formula, space group, theory, predicted least direct gap [eV]
GaSbO4, Cmmm, ML-DFT (r2SCAN), 1.9
FrNiBr3, P63/mmc, ML-hybrid DFT (HSE06), 3.8
Lu₂TiGeW₃O₁₆, P-42₁m, ML-HSEsol, 4.3
AgGd₃Ti₂Sb₂O₁₄, C2/m, ML-DFT (r2SCAN), 2.1